Q: What does ML-r2SCAN give for hafnium-carbon glass (55 at.% Hf and 45 at.% C, 2.582 g/cm3) (remark: a learned potential made the glass)?
A: The static dielectric constant is 16.3.

Q: What does ML-r2SCAN give for Mg-Si-Hf-O glass (cation ratio Mg:Si:Hf = 54:40:6) (remark: a learned potential made the glass)?
A: The static dielectric constant is 8.2.

Q: What does ML-r2SCAN give for Te-Ta-Zn-O glass (cation ratio Te:Ta:Zn = 71:26:3) (remark: a learned potential made the glass)?
A: The static dielectric constant is 22.7.

Q: What does ML-r2SCAN give for Ga/Zn-doped SnO₂ glass (12 cation % Ga and 11 cation % Zn) (remark: a learned potential made the glass)?
A: The static dielectric constant is 14.4.

Q: What does ML-r2SCAN give for Hf-Mg-Nb-O glass (cation ratio Hf:Mg:Nb = 63:34:3) (remark: a learned potential made the glass)?
A: The static dielectric constant is 17.4.

Q: What does ML-r2SCAN give for Si₄₁.₁Ca₁.₇O₃.₄N₅₃.₇ glass (remark: a learned potential made the glass)?
A: The static dielectric constant is 8.7.

Task: estimate the ML-r2SCAN result for calcium-tellurium-sulfur glass (45 at.% Ca, 29 at.% Te and 26 at.% S) (remark: a learned potential made the glass).
Answer: static dielectric constant 15.8

Task: estimate the ML-r2SCAN result for Zn-Zr-Ga-O glass (cation ratio Zn:Zr:Ga = 68:17:15) (remark: a learned potential made the glass).
Answer: static dielectric constant 14.9

Task: estimate the ML-r2SCAN result for amorphous Si67Al33 oxynitride with 65% N (remark: a learned potential made the glass).
Answer: static dielectric constant 8.3

Task: estimate the ML-r2SCAN result for W-Zr-O glass (cation ratio W:Zr = 71:29) (remark: a learned potential made the glass).
Answer: static dielectric constant 12.0

Task: estimate the ML-r2SCAN result for Zr-Sc-Y-Ca-O glass (cation ratio Zr:Sc:Y:Ca = 45:26:20:9) (remark: a learned potential made the glass).
Answer: static dielectric constant 21.1

Task: estimate the ML-r2SCAN result for tantalum-germanium-tellurium-selenium glass (33 at.% Ta, 41 at.% Ge, 3 at.% Te and 23 at.% Se) (remark: a learned potential made the glass).
Answer: static dielectric constant 19.5

Task: estimate the ML-r2SCAN result for Si₂₅.₉B₈Ti₂.₆O₅₂.₇N₁₀.₈ glass (remark: a learned potential made the glass).
Answer: static dielectric constant 4.84

Task: estimate the ML-r2SCAN result for Si₀.₇₅C₀.₂₅:H glass (4 at.% H, 2.123 g/cm3) (remark: a learned potential made the glass).
Answer: static dielectric constant 15.2

Task: estimate the ML-r2SCAN result for amorphous Bi15Si5Se73S7 (remark: a learned potential made the glass).
Answer: static dielectric constant 13.7

Task: estimate the ML-r2SCAN result for Ti-Si-Al-O glass (cation ratio Ti:Si:Al = 39:36:25) (remark: a learned potential made the glass).
Answer: static dielectric constant 9.6